Formula & Space group & Case & Theory & Result \\
\hline
monoclinic Na$_{2}$Ta$_{3}$NbO$_{11}$ & No. 15 & - & ML-HSE06 & estimated E$_{g}$ 4.66 eV \\
Pt3InAs & P-6m2 & As and Pt on each other's sites, charge: 0 & ML-r2SCAN & energy required to interchange two atoms on nearby lattice sites 1.98 eV \\